Approximate values from a learned model for possibly hypothetical materials

Formula, Theory, Remark, Formation energy [eV/atom]
"amorphous Ga–Si–As–Se (59 at.% Ga, 10 at.% Si, 6 at.% As and 25 at.% Se)", ML-r2SCAN+D3, a learned potential made the glass, -0.35